Output of a DFT surrogate for possibly hypothetical materials (not simulated directly).

crystal  symmetry  case  functional  result
orthorhombic Mg₂AuGeSi₂  Fmmm  -  ML-DFT (r2SCAN)  second-order elastic constant C44 16 GPa
tetragonal BaOsIrB₂  I4̄m2  -  ML-DFT (r2SCAN)  Young's modulus E 133 GPa
tetragonal Ni₇RuPt₃₂Rh₂₄  I4/mmm  -  ML-DFT (r2SCAN)  Curie-Weiss temperature θCW 379 K
Ca2InFeTe5  Cmc21  -  ML-r2SCAN+rVV10 shifted to the HSE06 gap  static electronic birefringence 0.26
Cs12K8Sn5Sb10  Amm2  at 300 K  ML-r2SCAN+rVV10  mode-heat-capacity-weighted average anharmonic linewidth as a percentage of frequency 5.4
cubic Na₃Sc₂GaCo₂O₁₂  Im3̄  -  ML-r2SCAN+U  μ_0M_s 0.06 T
trigonal Li₂Ca₃Zn₂P₄  P3̄m1  -  ML-r2SCAN+rVV10  Young's modulus E 116 GPa
Fe3Y5O12  P1  -  ML-DFT (r2SCAN)  reflectance in the transparent region below the gap 0.13
NiNaO4  P2/c  -  ML-r2SCAN+U  energy separation to the next valence band of the same spin 0.02 eV
rhombohedral cesium aluminate  R3̄c  -  ML-DFT (r2SCAN)  magnetization M 0.00 μB per atom
Cu2Ti8Te21  C2/m  -  ML-DFT (r2SCAN)  Young's modulus E 40 GPa
LiCaYMoO6  Pc  -  ML-DFT (r2SCAN)  phonon free energy at 600 K -47 meV/atom
Ac2Sc2V3P2S14  P21/m  -  ML-r2SCAN with spin–orbit coupling  valence-band spin splitting 0.0 meV
triclinic PbO₆Br₂  P1̄  -  ML-r2SCAN+rVV10 shifted to the HSE06 gap  direct-transition absorption onset at α = 10 × 10⁴ cm⁻¹ 3.7 eV
Ba3ZnSn3  Imm2  -  ML-DFT (r2SCAN)  reflectance at the dip 42 %
ZrPd6Mg5  Cm  -  ML-DFT (r2SCAN)  imaginary part of the interband dielectric function at 5 eV 5.5